CaAs4 (P41212) / ML-r²SCAN / electronic dielectric permittivity εel (r2SCAN meta-GGA): 10.2
ZrN(100) contact to 1L α-In2Se3 (octahedral In down) / ML-r2SCAN+rVV10 / unrelaxed W_sep: 2.04 J m-2
B17.5Si10.2Al10.2O62 glass / ML-r2SCAN with HSE06's shift (remark: a learned potential made the glass; this method failed a lab check) / predicted Tauc-plot optical bandgap: 7.19 eV
orthorhombic NiGe(101) deposited on cubic HfPdSn(100) / ML-r2SCAN+rVV10 with HSE06 band edges (remark: this method failed a lab check) / barrier height ΦBn: 0.18 eV
La6Cu8P8O3 (C222) / ML-r²SCAN / bulk modulus B0: 103 GPa
face-centered cubic Pd(111) deposited on B1 MgO(100) / ML-r2SCAN+rVV10 with HSE06 band edges (remark: this method failed a lab check) / barrier height ΦBn: 4.07 eV
Si30.7Ge1.7Hf1O66.7 glass / ML-r2SCAN+rVV10 (remark: a learned potential made the glass) / formation energy per atom: -2.93 eV/atom
Td-MoTe2 contact to 1L ZrSe3 / ML-r2SCAN+rVV10 / unrelaxed W_sep: 0.31 J m-2
Bi2MgTe4(01-12) slab (R-3m) / ML-r2SCAN+rVV10 / ionization potential: 5.09 eV
amorphous Si71C29 at 2.812 g/cm³ / ML-r2SCAN+rVV10 (remark: a learned potential made the glass) / Young's modulus E: 202 GPa
Pd6PH2(111) slab (P4/mmm) / ML-r²SCAN / surface energy per unit area: 1.12 J m-2
a-Hf0.6Mg0.4O1.6 on a GaSb substrate / ML-r2SCAN with hybrid band edges (remark: a learned potential made the glass; this method failed a lab check) / barrier height for electrons going from GaSb to Hf0.6Mg0.4O1.6: 2.44 eV
Rb3Cd4In2HgRh (Cmmm), neutral vacant Hg site, Hg-rich / ML-r2SCAN+rVV10 / formation energy: 1.07 eV
monoclinic YNbO4(010)/orthorhombic Sb2Se3(100) heterostructure / ML-r2SCAN+rVV10 with HSE06 band edges / barrier height for holes going from YNbO4 to Sb2Se3: -2.72 eV
AgTi on amorphous Al2O3 with 4.5 O/nm² between them / ML-r²SCAN (remark: a learned potential made the glass) / rigid work of separation: 2.53 J m-2
Al23.2Sr10.6Ti4.5Si2.4O59.3 glass / ML-r²SCAN (remark: a learned potential made the glass) / formation energy per atom: -3.20 eV/atom
LaThSe2 (P4/mmm) / ML-r²SCAN / formation energy per atom: -1.93 eV/atom
β-Al1.5In0.5O3/β-AlIn0.5Ga0.5O3 on β-Al0.25Ga1.75O3(010) / an ML model of a dielectric-dependent hybrid + spin-orbit coupling (remark: this method failed a lab check) / barrier height for holes going from β-Al1.5In0.5O3 to β-AlIn0.5Ga0.5O3: -0.19 eV
Li3SmGaBi3 (I4/mmm) / ML-r²SCAN (remark: 4f levels left out) / predicted band gap: 0.00 eV
Y5ThTe6 (C2/m), neutral vacant Te site, Te-rich / ML-r²SCAN / formation energy: 3.61 eV
SbS (Cmce) / ML-r2SCAN+D4 / bulk modulus B0: 23.4 GPa
Pt3Sn(111) on KMgF3(110) (cubic perovskite structure) / ML-r2SCAN+rVV10 (remark: this method failed a lab check) / interface separation energy: 0.51 J m-2
NaBa3RuS6 (P2/c) / ML-r2SCAN and HSE06 / static dielectric constant ε0: 15.2
Hg2SiSe4(110) slab (I41/a) / ML-r2SCAN+rVV10 / ionization potential: 5.78 eV
MgGa2SiN4 (I-42m), Al substituting for N / ML-HSE06 (remark: further charges may be stable) / trap level Et − Ev (+/0): 2.87 eV
B3 BeTe(111)B/α-CaF2(110) heterostructure, lattice match 2 / ML-r2SCAN+rVV10 with HSE06 band edges / barrier height for holes going from BeTe to CaF2: 5.72 eV
ZnNiFeGaO5 (Pm) / ML-r2SCAN+U / shear elastic modulus: 66 GPa
Li2PtGeS4 (Pc) / ML-r2SCAN and HSE06 / high-frequency relative permittivity: 5.43
Al19.6Sc16.4Lu4O60 glass / ML-r2SCAN+rVV10 (remark: a learned potential made the glass) / density (d): 4.13 g cm⁻³
Si20.9Al19.3O38.3N21.6 glass / ML-HSE06 (remark: a learned potential made the glass) / predicted band gap Eg including band-tail states: 4.41 eV
PtFeCr10N12 (R3m) / ML-HSE06 / predicted band gap: 0.00 eV
W18CS35 (P3m1) / ML-G0W0 with spin-orbit coupling / predicted band gap: 1.09 eV